These calculated values have been blurred a little, so none is exact.

For scandium sitting on aluminum or gallium sites where the Al0.25Ga0.75N layer meets the underlying GaN(0001) (0.95×10¹⁴ atoms/cm²), approximate r2SCAN gives the segregation energy from bulk Al0.25Ga0.75N as about 0.0 eV.
Using approximate PBE0, we find that the transition level ε(2+/+) measured from the VBM for the As-Mg pair (As_Si–Mg_Si) in α-quartz SiO2 (remark: the host may rearrange around As_Si–Mg_Si(+2); the host may rearrange around As_Si–Mg_Si(+1)) is about 1.17 eV.
Here the 2D migration barrier in the (0 0 1) plane for Na_i diffusion in WSe2 (P6_3/mmc, #194, bulk 2H, charge state +1) (remark: r2SCAN's barrier changed by -0.11 eV from the smaller supercell to the larger, so it may not be converged in the cell's size) is given by approximate r2SCAN as 1.1 eV.
Here the transition level ε(+/-) measured from the VBM for an interstitial H atom in monoclinic ZrO2 is given by approximate PBE0 as about 3.85 eV.
Based on approximate HSE06, the 2D migration barrier in the (0 0 1) plane for vacancy-mediated Ti diffusion on the Ga sublattice in GaN (charge state -2) is estimated at 2.9 eV.
Modelling F in an interfacial interstitial site of the Ge-on-Si(001) heterostructure (1.69×10¹⁴ atoms/cm²) with approximate HSE06, one finds that the E_seg (from bulk Si) is -0.03 eV.
At the approximate LDA (Quantum ESPRESSO, on a learned potential's structure, mesh ang: 32) level, the average segregation energy per defect for the Σ11(113) Cu GB in a 2-fold simulation cell with solute C inserted into interstitial void 1 is -0.8 eV.
